Values estimated by a neural network for known or invented materials (not simulated directly).

With ML-r2SCAN, we obtain for triclinic Sr2ZnSc(BO3)3 (P-1, #2) (remark: without LO-TO splitting) a highest-frequency Γ mode without LO–TO splitting of 1338 1/cm.
With ML-r2SCAN+rVV10, we obtain for orthorhombic Ba-Ga-Bi compound BaGaBi2 (Cccm, #66) a formation energy of -0.56 eV per atom.
Calculations on the (110) monoclinic CaAs2F8 surface (C2/m, #12) with ML-r2SCAN+rVV10 yield an ionisation energy of 7.76 eV.
Calculations on triclinic C9H7HfN10 (P-1, #2) with ML-r2SCAN+rVV10 yield a formation energy of 0.02 eV per atom.
Calculations on Pd3Pb/AlGaSb2(001) with ML-r2SCAN with HSE06 band edges (remark: this method failed a lab check) yield a Schottky barrier Φ_n of 0.49 eV.
With ML-r2SCAN+rVV10, we obtain for amorphous Zn6Sb42Te52 (remark: a learned potential made the glass) a formation energy per atom (E_form) of -0.01 eV per atom.
Calculations on titanium trialuminide/SiGe(110) with ML-r2SCAN with HSE06 band edges (remark: this method failed a lab check) yield a Schottky barrier Φ_n of 0.54 eV.
Calculations on trigonal Mn-Ni-Cu compound MnNi3Cu4 (P3m1, #156) with ML-r2SCAN yield a bulk modulus of 171 GPa.